Surrogate-model predictions

surrogate r²SCAN+rVV10 gives Fm-3m TaN(100) on Pm-3m Na3OCl(110) (remark: this method failed a lab check: work of separation) an interfacial work of separation of 0.4 J/m². surrogate r²SCAN+rVV10 predicts that InAs (100) on BiOF (001) has an interfacial work of separation of 0.43 J/m². surrogate r²SCAN+rVV10 predicts that HoS (100) on ZnSnP2 (110) (remark: this method failed a lab check: work of separation) has an interfacial work of separation of 1.22 J/m². surrogate r²SCAN+rVV10 gives Cu (111) on SiTe2 (01-11) an interfacial work of separation of 1.61 J/m². surrogate r²SCAN+rVV10 gives ZrSi2 (021) on Tc (10-10) an interfacial work of separation of 3.95 J/m². surrogate r²SCAN+rVV10 predicts that PtGe2 (010) on TaN (10-10) [P-62m] has an interfacial work of separation of 2.67 J/m². surrogate r²SCAN+rVV10 predicts that BaSi2O5 (100) on ZrMo2O8 (20-1) has an interfacial work of separation of 0.26 J/m². surrogate r²SCAN+rVV10 gives NiGe (001) on V3Ge (100) an interfacial work of separation of 3.41 J/m². surrogate r²SCAN+rVV10 predicts that Pnma Cr3C2(001) on Pnma PdGe(101) has an interfacial work of separation of 3.3 J/m². surrogate r²SCAN+rVV10 predicts that YbHg (110) on CdZnTe2 (100) [zincblende (110)] (remark: this method failed a lab check: work of separation) has an interfacial work of separation of 1.25 J/m². surrogate r²SCAN+rVV10 gives Pt (100) on Ag (100) an interfacial work of separation of 3.73 J/m². surrogate r²SCAN+rVV10 predicts that ZrS (001) on Pd3Sn (100) has an interfacial work of separation of 1.93 J/m².